Estimates, from a fitted model

For each compound: ML-estimated forbidden gap [electron volts]; ML-estimated thermal conductivity κ [W m⁻¹ K⁻¹]; ML-estimated Debye temperature Θ_D [K]; ML-estimated highest optical phonon frequency [cm⁻¹]
ZnMg2HgSe4: 2.10, 1.3, 216, 308
AlLuS3: 3.43, 2.0, 275, 456
Hg7.5As4F0.18Cl5.82: 1.79, 0.55, 139, 304
Zn0.27Hg0.73S: 1.15, 1.0, 192, 332
Ir0.94Ni0.06Se2: 0.75, 4.4, 229, 265
K2Ag1.97Li0.03SnSe4 (P2/c, monoclinic): 1.80, 0.44, 159, 259
K0.4Rb0.6V3O8 (P2_1/m, monoclinic): 2.15, 1.9, 372, 1064
Li0.8Na0.2ZnSb: 0.84, 2.1, 248, 298
K0.05In0.95Sb: 0.27, 4.4, 188, 180
CuGa0.25Cr0.75O2 (R-3m, rhombohedral): 2.98, 3.8, 458, 723
CsBeSb: 1.36, 3.7, 205, 539
KGd(PSe3)2: 2.27, 0.9, 171, 448
CoLa0.6Cr1.4O4: 2.14, 3.5, 521, 704
B3O: 3.00, 45, 1188, 1235
ErNdSe3: 1.60, 1.1, 233, 216
Tl0.84In0.8Mn0.16Se2: 1.60, 0.50, 146, 231